| formula | symmetry | functional | unscreened plasma energy of free electrons [eV] |
|---|---|---|---|
| TiAg4Au3 | C2/m | ML-DFT-r2SCAN | 3.89 |
| PtGe2P2 | P21/c | ML-DFT-r2SCAN | 2.06 |
| Ca3Ba7Pd | P63/mmc | ML-DFT-r2SCAN | 1.51 |
| Mg2Pt2Ag3 | C2/m | ML-DFT-r2SCAN | 6.22 |
| Sr2Pd6SiSb | C2/m | ML-DFT-r2SCAN | 3.17 |
| La2CuSn6 | Amm2 | ML-DFT-r2SCAN | 3.46 |
| Cr4As3 | C2/m | ML-DFT-r2SCAN | 2.00 |
| Na2SrCa4Pd5 | I4mm | ML-DFT-r2SCAN | 3.32 |
| Ca2Zn3Cr2 | C2/m | ML-DFT-r2SCAN | 3.19 |
| Zr3Ti2Nb4V8Sn3 | C2/m | ML-DFT-r2SCAN | 1.87 |
| Ca2Ru2C3 | P21/c | ML-DFT-r2SCAN | 2.82 |
| InNb6Cu | P4/mmm | ML-DFT-r2SCAN | 4.09 |
| TiCrMnRu | F-43m | ML-DFT-r2SCAN | 2.90 |
| Zr5Sc5GaCuNi4 | Cmcm | ML-DFT-r2SCAN | 2.05 |
| Sc12Sn3Ge | Pmmm | ML-DFT-r2SCAN | 2.43 |
| Zr4Fe4C7 | I4/mmm | ML-DFT-r2SCAN | 2.15 |
| Ca3Ag2Au | P4/mmm | ML-DFT-r2SCAN | 6.19 |
| Y3LuAl20Ag4 | P4mm | ML-DFT-r2SCAN | 3.81 |
| Zr2HfIn | Fm-3m | ML-DFT-r2SCAN | 3.87 |
| Co2NiSn | Fm-3m | ML-DFT-r2SCAN | 5.95 |
| FeCoPt4 | P4mm | ML-DFT-r2SCAN | 6.82 |
| AlGaCu4Te3S3 | P-4 | ML-DFT-r2SCAN | 2.65 |
| PdPt | P4/mmm | ML-DFT-r2SCAN | 7.58 |
| La3ZrGa8 | R3m | ML-DFT-r2SCAN | 2.78 |
| Ca2Rh3Sb2 | P-1 | ML-DFT-r2SCAN | 2.82 |
| ZrCo5Ga7 | Imm2 | ML-DFT-r2SCAN | 3.01 |
| NbAl2Pt | P4/mmm | ML-DFT-r2SCAN | 4.83 |
| Zr2Ir3Pt3 | Pmmm | ML-DFT-r2SCAN | 4.86 |
| Sm3Rh4Sb4 | Immm | ML-DFT-r2SCAN | 2.61 |
| Zn2Ga4Sn3Rh2Au4 | P-43m | ML-DFT-r2SCAN | 5.97 |
| MgRh3Mo2 | P4/mmm | ML-DFT-r2SCAN | 6.37 |
| Cu2TaGa | Fm-3m | ML-DFT-r2SCAN | 4.33 |